Estimates, from a fitted model

ML-estimated volume per atom [Å³]:
CrLaOSe2 | 18.91
BiI0.71Br0.29 | 37.4
CeDyTe3 | 31.9
InNdNi2 | 18.70
CdTb0.1Bi0.9S2Br | 24.9
BBa2O6Sb | 14.28
Bi2Gd0.75Eu0.25O4Cl | 16.81
CdEu2S6W | 23.0